Surrogate-model predictions

| Formula | System | Theory | Binding energy associated with Se_O(+3) + F_i(+1) → Se_O–F_i(+4) [eV] |
|---|---|---|---|
| bixbyite Y2O3 | selenium replacing an oxygen atom next to an extra, interstitial fluorine atom | ML-predicted HSE06 | 1.7 |